Estimated by a model fitted to DFT

According to ML-predicted HSE06, migration of the Nb_Zn–V_Zn pair in zinc-blende ZnSe [F-43m] (net charge 0) has a migration barrier of 1.73 eV.